- Ba3P5 in Fdd2: ML-DFT (r2SCAN) estimated band gap 0.2 eV
- AsGe2Sc5 in I4/mcm: ML-DFT (r2SCAN) estimated band gap 0.0 eV
- Fe2NiSn in Immm: ML-DFT (r2SCAN) estimated band gap 0.0 eV
- Ca2Ge2La4Sc2TeU8 in P3m1: ML-r2SCAN+rVV10 estimated band gap 0.0 eV
- BaRh2Zn3 in P6/mmm: ML-DFT (r2SCAN) estimated band gap 0.0 eV
- Mg2BiAs2 in P63/mmc: ML-r2SCAN+rVV10 estimated band gap 0.0 eV
- Ga3GeSr2 in Pmm2: ML-DFT (r2SCAN) estimated band gap 0.0 eV
- N2Y2Zr in C2/m: ML-DFT (r2SCAN) estimated band gap 0.0 eV